Estimates, from a fitted model

Table. ML-estimated static relative permittivity.
Ba0.86Pb0.14S 18.0
Nb2Hg5Ru2O15 41.4
In0.973Te0.95S0.05 28.9
SrLi2Ta2S7 34.2
hexagonal Sc0.64Al0.36N (P6_3mc, No. 186) 27.9
Ba2LiReAs4 16.4
trigonal Ca2Sr3Ta4O15 (P-3m1, No. 164) 33.9
Rb2Ba2Si2O7 9.5
RbSbO3 8.6
Rb4Re2OI10 8.7
Y0.23Mg0.77MnO3 20.3
Ba1.84Zn0.16YNbCe0.016O6.032 38.8
BaBrCl (Pnma) 8.3
Na2WO3 10.1
Nd5As2BrO10 14.7
TiNaPO5 (Pna21) 17.6
Cd0.66Zn0.34As2 16.3
CsP2HO6 5.7
Mg2Mn11Hg2O22 12.3
Eu3In5O12 13.9
Ca0.24Sr0.76MnO3 40.9
Y2MnNiSe6 18.6
AsF3 8.4
Ga2MgSiS6 9.4